Surrogate-model predictions

Crystal  Method  Remark  Ideal work of separation (W_sep) [J/m^2]
BaPbO3(100) on top of tetragonal GeO2(110)  ML-estimated r²SCAN+rVV10  -  1.24
TiW(110) [bcc (110)] on top of B6As(10-11)  ML-estimated r²SCAN+rVV10  this method failed a lab check: work of separation  4.02